These notes report only estimates from a machine-learned model of what the named methods would give, not calculations or measurements. Some random noise has been added.

For Cd(0001) bonded to BaWO4(001) (scheelite structure) with 1.3e15 F atoms per square centimetre in between (remark: not checked against measurements), the ML-predicted r2SCAN relaxed adhesion energy (work per area to split the interface, minimized over which surface keeps the impurity) is about 0.70 J/m².
The binding energy (drop in energy from two distant neutral defects to one neutral pair) obtained with ML-predicted HSE06 for the nearest-neighbour configuration of Li at an interstitial site and Cr on the Si sublattice in SiGe is 1.6 eV.
Here the bulk-to-interface segregation energy for interstitial Ta at the plane of contact between Ti3Pt5 (relaxed from COD 1522192) and Si(111) (remark: an idealized interface) is given by ML-predicted r2SCAN as -2.4 eV.
The table lists the ML-predicted HSE06 interstitial trapping energy for a vacant site bordered by two Ga in substitutional positions in Ge (Fd-3m) after capturing interstitial Ta (remark: all defects neutral) as about 2.58 eV.
System: θ-Al2O3 containing H on the O sublattice and the F_O substitutional defect as nearest neighbours; functional: ML-predicted HSE06; neutral-state binding energy: about 2.0 eV.
Q: What is the ML-predicted r2SCAN dopant segregation energy (positive if the dopant prefers the semiconductor interior to every interface site) for an extra Zn atom between lattice sites where HfMo2 meets SiGe(001) (remark: an idealized interface)? A: -2.2 eV.
ML-predicted HSE06 puts the pair binding energy for Al occupying one Ge site immediately neighbouring the Na-on-Ge substitution in germanium (remark: all defects neutral) at about 0.7 eV.
With the ML-predicted HSE06 functional, the pair stabilization energy (energy saved by combining two neutral defects into a neutral complex) for the Cu-on-Si substitution next to Li substituting for Si in Si works out to 1.47 eV.
When a complex of one vacancy and one Ge and three Se on adjoining lattice sites in Si (Fd-3m) is treated with ML-predicted HSE06, the vacancy-dopant cluster binding energy (amount by which the neutral cluster lies below all its isolated neutral parts) is about 8.3 eV.
